Approximate values from a learned model for real and hypothetical materials.

ML-r²SCAN with HSE06 band edges run on CuPt2S4 (P2/m, #10), P on the S site (P_{S}) (remark: further charges may be stable) finished: transition level above valence band (0/-1) = 0.1 eV